Learned estimates of DFT results for possibly hypothetical materials (not simulated directly):

Formula, Symmetry, Theory, Result
HgK₂Cl₂F₂, I4/mmm, "ML-r2SCAN, averaged at 300 K, over all directions", mean hole mass 2.4 mₑ
RbLi2VO4, I-42m, ML-r²SCAN, hole mass 4 m_e
Rb2H2Po, C2/c, ML-r2SCAN+rVV10, hole mass 4 m_e
WCoBO₆, C2, ML-r2SCAN+U, hole mass 4 m_e
MgSO4, R-3c, ML-r²SCAN, hole mass 3 m_e
ZrPdCsF₇, Pnna, ML-r²SCAN, hole mass 20 m_e
Bi₈P₃ClF₃₂, Fdd2, ML-r²SCAN, hole mass 10 m_e
Rb3Ba(SiO4)2, Cc, ML-r²SCAN, hole mass 12 m_e
YSrF₅, C2/c, ML-r²SCAN, hole mass 7 m_e
Y2AgBiO6, R3, ML-r²SCAN, hole mass 7 m_e
GdOAt, P4/nmm, ML-r2SCAN+rVV10, hole mass 0.7 m_e
Y₄MgCaO₈, R3m, ML-r²SCAN, hole mass 4 m_e
V₂ZrO₆, Cm, ML-r²SCAN, hole mass 10 m_e
Ca20Mg10Fe3O33, P21, ML-r2SCAN+U, hole mass 40 m_e
V₂BaSiO₈, P-1, ML-r²SCAN, hole mass 5 m_e
AlBa₂TeO₆, R-3m, ML-r²SCAN, hole mass 3.2 m_e
NiZnSi₂O₆, R3m, ML-r2SCAN+rVV10, hole mass 6 m_e
Mo₂LiRb₃O₈, P-1, ML-r²SCAN, hole mass 20 m_e
Hg(C₅H₃N₆)₂·2H₂O, P2₁/c, ML-r2SCAN+rVV10, hole mass 7 m_e
CoHgCs₂Cl₆, Fm-3m, ML-r2SCAN+U+rVV10, hole mass 0.9 m_e
WNa₅SbSe₈, I4₁/amd, ML-r2SCAN+rVV10, hole mass 2.0 m_e
H3AlO3, P32, ML-r2SCAN+rVV10, hole mass 10 m_e
Y2TiVO6, P21/c, ML-r2SCAN+U, hole mass 6 m_e
Sc₅KS₈, C2/m, ML-r2SCAN+rVV10, hole mass 0.9 m_e
AuCa₄Sb₃, Fdd2, ML-r²SCAN, hole mass 0.6 m_e
Fe₂NbTaO₈, Pbcn, ML-r2SCAN+U, hole mass 2.7 m_e
HoSiTe₃, P1, ML-r2SCAN+U, hole mass 1.0 m_e
NiCdMg₂O₄, Fmm2, ML-r²SCAN, hole mass 1.8 m_e
Rb₂₆I₁₅Br₁₀Cl, Cmm2, ML-r2SCAN+rVV10, hole mass 5 m_e
SnK₂Ge₄Sb₂Se₁₆, Pmn2₁, "ML-HSE06 with spin-orbit coupling where it matters, averaged at 300 K", mean hole mass in HSE06 2.4 mₑ
WKBr₂F₄, Pna2₁, ML-r2SCAN+U+rVV10, hole mass 13 m_e
AlBeTlCl₆, P3, ML-r2SCAN+rVV10, hole mass 4 m_e